Neural-network predictions.

With ML-r2SCAN+rVV10 with HSE06 band edges, we obtain for a nitrogen substitutional on sulfur in ordered W0.5Mo0.5S2 (space group P-3m1, No. 164) (remark: further charges may be stable) an E(+1/0) - E_VBM of 0.0 eV.
With ML-r2SCAN meta-GGA, we obtain for Ag3Sn on InAlAs2(001) an interfacial energy σ of 0.6 J/m^2.
With ML-r2SCAN+U, we obtain for a neutral molybdenum-site vacancy in MoO(OF) (space group Pnma, No. 62) (μ_Mo at the Mo-rich limit) a defect formation energy of 6.4 eV.
Calculations on two-layer GeS with ML-r2SCAN+rVV10 (remark: this method failed a lab check) yield a W_sep of 0.46 J/m^2.